Estimates, from a fitted model

For each compound: ML-estimated electron affinity [eV]; ML-estimated heat of formation [eV/atom]; ML-estimated shear modulus [GPa]; ML-estimated average atomic volume [Å³]
CsCu | 1.72 0.10 4.05 41.7
KRb₂IBr₂ | 0.80 -1.91 6.2 42.2
cubic Ba₀.₅Ca₀.₅O (Fm3̄m) | 0.87 -3.06 51 17.49
AgInSiS₄ | 4.26 -0.69 17.9 22.7
Mn₆AlGa₂As₇ | 4.04 -0.38 31.3 19.83
TbGdBr₆ | 3.63 -2.18 10.4 31.6
Tl0.1K1.9Te | 1.42 -1.14 7.4 43.0
Cs₃MnBr₄Cl | 1.66 -1.90 7.0 38.2
Fe2S3 | 4.41 -0.54 37.9 15.86
P₂H₁₈C₁₂BrN₃ | 3.47 -0.02 5.6 10.88
K₅Zn₄Sn₅H₄O₁₇N | 3.14 -1.70 29.3 13.97
ZnGeSb₂ | 4.34 -0.08 28.6 28.1
Al0.9In0.1N | 1.92 -1.47 115 10.90
K₈Li₃Mn₂Br₁₅ | 1.53 -1.82 8.5 30.5
CaTl₂GeS₄ | 3.62 -0.93 14.0 25.2
CH₆NSnF₂.₈Cl₀.₂ | 2.50 -0.94 7.7 10.54